Estimated by a model fitted to DFT

ML-predicted HSE06 predicts that one H atom in an interstitial position immediately neighbouring Ti at a site normally held by Hf in monoclinic HfO2 has a binding energy (positive if they attract) (Ti_Hf(-1) + H_i(-1) → Ti_Hf–H_i(-2)) of -0.1 eV.
surrogate HSE06 gives the As_O-F_O complex in alpha-quartz SiO2 a binding energy of the complex formed via As_O(-1) + F_O(+1) → As_O–F_O(0) of 2.75 eV.
ML-estimated HSE06 predicts that O_Si + V_Si complex in the +2 charge state in SiC (3C) has a kinetic barrier to long-range diffusion of 7.72 eV.